Predictions of a model fitted to DFT for real and hypothetical materials (not first-principles results)

an ML model of a dielectric-dependent hybrid with spin–orbit coupling run on β-Al0.25Ga1.75O3/β-Sc2O3 heterojunction on a (010) β-Al0.25Ga1.75O3 substrate (remark: this method failed a lab check) finished: CBM of β-Sc2O3 relative to β-Al0.25Ga1.75O3 = 1.1 eV
ML-r2SCAN run on Na2ZnS4 in I41/amd finished: high-frequency dielectric constant = 4.6
ML-HSE06 run on Sb3Sn2B6 in R-3c finished: predicted energy gap = 0.0 eV
ML-r2SCAN run on VO(PO4) in Pnma (remark: without LO-TO splitting) finished: maximum zone-center phonon frequency (no LO-TO splitting) = 1212 cm-1
ML-r2SCAN run on KMg4SbTe3 in P-3m1 finished: ΔH_f = -1.0 eV atom⁻¹
ML-r2SCAN+rVV10 run on Al3Ga7Si2Sb8P2 in P-1 finished: κ_L (avg., isotopically pure, 300 K, r2SCAN-BTE) = 16 W/(m·K)
ML-DD-RSH-CAM run on NaBiCr2O8 in I-4m2 finished: predicted energy gap = 4.1 eV
ML-r2SCAN run on CoPtGa2O6 in Pnnm, neutral Va_O center, under oxygen-rich conditions finished: formation energy = 3.1 eV
ML-r2SCAN+rVV10 run on Sr4LaAsTe4 in I4/m, (310) surface plane finished: surface energy γ = 0.5 J/m2
an ML model of a learned potential run on amorphous Si80Fe20 oxide finished: specific mass = 2.4 g cm⁻³
ML-r2SCAN+rVV10 run on hexagonal YSi2(10-10)/cubic CaO(100) interface, fit 2 (remark: this method failed a lab check) finished: work of separation = 0.8 J/m2
ML-r2SCAN+U run on Cu5TaO6(AsO4) in P21/c finished: bulk modulus = 111 GPa